Formula & Space group & System & Theory & Remark & Result \\
\hline
Ca & P6_3/mmc & dilute Sb impurity & ML-DFT-r2SCAN & - & solution energy E_sol (elemental solute reference) -2.3 eV \\
As4Ba3Ga2 & C2/c & arsenic diffusion via vacancies, ion charge: -3, path: the easiest & ML-HSE06 on a learned potential's paths & - & migration energy barrier 0.9 eV \\
Ag3Ga2P3 & P63 & interstitial P & an ML model of the study of a defect (r2SCAN+rVV10, against HSE06's band edges) & further charges may be stable & defect formation energy at mid-gap under the most favorable growth conditions 1.9 eV \\
FeSn on SiGe(110) & - & - & ML-r2SCAN with HSE06 band edges & this method failed a lab check & Schottky barrier height for electrons 0.6 eV \\